Machine-learning estimates, not calculations

β-Ga2O3 (C2/m, no. 12), palladium diffusing interstitially, +3 charge state by ML-r²SCAN → migration barrier 0.91 eV
α-Al2O3 (R-3c, no. 167), rhenium substituting for aluminum complexed with interstitial copper (Re(Al)–Cu(i)) by estimated HSE06 (remark: shallow levels aren't counted) → charge-state transition level (2−/3−) referenced to the VBM 7.86 eV
4H-SiC (P6_3mc, no. 186), chlorine diffusing interstitially, +3 charge state by ML-predicted r²SCAN → migration barrier 2.19 eV
bixbyite In2O3 (Ia-3, no. 206), carbon substituting for oxygen complexed with lithium substituting for indium (C(O)–Li(In)) by ML-predicted HSE06 → E_b for neutral defects (energy cost of separating the pair) 6.42 eV